Estimated by a model fitted to DFT

* tetragonal La2BiO2(103)/trigonal Te(10-10): surrogate r2SCAN+rVV10 (remark: this method failed a lab check: work of separation) W_sep 0.66 J/m2
* I4/mcm CuAl2(211) on Fm-3m PtSn2(110): surrogate r2SCAN+rVV10 W_sep 1.76 J/m2
* cubic NaCl(100)/cubic Xe(100): surrogate r2SCAN+rVV10 W_sep 0.12 J/m2
* P-6m2 WC(10-10) on Cmcm NbB(111): surrogate r2SCAN+rVV10 W_sep 4.89 J/m2